This document contains no calculations or measurements, only machine-learned estimates of what each named method would give. Some random noise has been added.

Within the ML-r2SCAN+rVV10 approximation, the work of adhesion (energy per area to part the interface into relaxed surfaces, leaving the impurity where the energy is lower) for the Pd (001)/O-ended PtCoO$_{2}$ (0001) interface after the addition of 1.2e15 atoms/cm² of nitrogen (remark: this method has passed no lab check, and failed one on pairs that react) takes the value 0.27 J/m².
For one chlorine atom in an interstitial position bound to a vacancy decorated with two Ga on adjacent substitutional sites in diamond cubic Si (Fd-3m), ML-hybrid DFT (HSE06) gives the sequential binding energy (energy with which the preformed neutral cluster holds one further neutral interstitial) as 4.5 eV.
For La on a lattice site paired with Cr in an interstitial position (La_Ge–Cr_i) in diamond-cubic Ge (#227), ML-hybrid DFT (HSE06) gives the binding energy (positive if bound) for neutral defects as about 2.06 eV.
With ML-hybrid DFT (HSE06), the binding energy of the complex (positive if bound) for neutral pair from neutral constituents for Se on S's site next to interstitial Ni in 2H-MoS2 (P63/mmc) is about 0.23 eV.
If you need the segregation energy (best interface site versus semiconductor bulk, negative values favour pile-up) for an interstitial copper atom at the interface of Pt$_{3}$In (relaxed from COD 9009698) on Si (110) (remark: an idealized interface), ML-DFT (r2SCAN) gives about -1.5 eV.
Applied to LiNbO$_{3}$ (11-20) coated with Rh (111), with an amount of carbon equivalent to 0.16 ML at the boundary (remark: not checked against measurements), ML-DFT (r2SCAN) gives the relaxed film-substrate work of separation as 0.78 J/m².
ML-DFT (r2SCAN) best-site segregation energy for an interstitial niobium atom at the Re/Si (111) interface (remark: an idealized interface): -1.6 eV.
